These calculated values have been blurred a little, so none is exact

baddeleyite-type HfO2, complex formed by a N interstitial defect and a H interstitial defect by approximate HSE06 (remark: H_i–N_i can rearrange into a lower defect) -> charge-state transition level (4+/3+) referenced to the VBM 0.86 eV